Estimates, from a fitted model

For each compound: ML-estimated bandgap [electronvolts]; ML-estimated mean atomic volume [Å³]; ML-estimated Young's modulus E [GPa]; ML-estimated bulk modulus B [GPa]; ML-estimated total thermal conductivity [W/(cm K)]
La₄Te₀.₁₈S₂.₈₂N₂ 2.06 24 83 66 0.019
Cs₂Eu₃Ge₂S₈ (I-43d) 2.14 28 39.3 29.6 0.010
CdO₀.₉₇F₀.₀₃ 2.56 13.0 123 147 0.064
copper gallium indium selenide (CuGa₀.₄₇In₀.₅₃Se₂) 1.27 23 67 60 0.038
Sc₂P₆Ru₃O₂₄ 1.99 12.3 111 64 0.036
CsAlSiS₄ 4.42 28 27.2 18.7 0.013
S4PbO3 2.93 18.6 37.0 26.3 0.014
RbCuGeO₃F (P-6m2) 3.08 14.9 76 59 0.023
Ca0.6Sr0.4ZrF6 8.66 16.1 63 42.6 0.021
VBi(SO4)2 2.27 13.0 74 43.4 0.017
Si₀.₂₅Sn₂.₇₅N₄ (Fd-3m) 1.85 12.5 276 183 0.20
strontium iridium ruthenium oxide (Sr₂Ir₀.₅Ru₀.₅O₄) 0.41 13.7 146 146 0.018
TiAs₂Pb₃Se₁₀ 0.95 26 35.3 32.5 0.0045
BaAg₂SiSe₄ 1.79 26 41.1 42.3 0.0047
YbAgTePb 0.54 27 54 48.7 0.051
K0.9Na0.1ClO3 7.90 16.7 23.8 19.8 0.012
Fe(NO3)3 3.02 13.4 29.8 22.9 0.025
silver bismuth oxide (Ag₁.₉₁Bi₀.₀₉O) 1.59 16.5 34.3 75 0.010
aluminum copper silver telluride (AlCu₀.₉₆Ag₀.₀₄Te₂) 2.16 27 62 53 0.035
Ge0.69Cu0.31Co2S4 0.66 16.3 113 101 0.032
Ga₁.₈₈Al₀.₁₂Te₂Se 1.36 29 48.4 37.4 0.013
Al₀.₃₀₆Fe₀.₀₃₄Ga₁.₅₂In₀.₁₄O₃ (C2/m) 4.43 10.7 218 185 0.070
Si₂NiSn₂S₇ 1.60 22 47.9 30.6 0.011
ZnP₀.₉As₀.₁Se₃ 2.31 24 41.8 33.3 0.016